Approximate values: calculated results with some random noise added.

The approximate PBE0 number for the pair binding energy (As_{Ge}⁻ + F_{O}⁺ -> (As_{Ge}-F_{O})⁰, positive = bound) of the F–As complex (FO–AsGe) in rutile germanium dioxide (P4₂/mnm, no. 136) is about 1.4 eV.
Applied to Sc at the Hf position (ScHf) in HfO₂ (hafnium oxide) (Pca2₁, no. 29), approximate r2SCAN gives the E(0/−) - E_VBM as about 0.05 eV.
The predicted segregation energy E_seg from the GaN interior for the AlN/GaN(0001) heterojunction with an interfacial Cl interstitial (2.85×10¹⁴ cm⁻²), using approximate HSE06, is -0.18 eV.
In approximate r2SCAN, the upper limit of the migration energy for three-dimensional diffusion associated with Br diffusing interstitially in TiO₂ (titanium dioxide) (I4₁/amd, no. 141, anatase, -1 charge state) is about 1.7 eV.
Next is the Zn–C complex (ZnAl–CN) in wurtzite aluminum nitride, where approximate HSE06 puts the pair binding energy (neutral pair from neutral constituents, positive = bound) at about 1.72 eV.
We report the approximate r2SCAN+rVV10 with HSE06 band edges CBO (BN relative to P) for the hexagonal BN(0001)/P(010) interface as 2.96 eV.
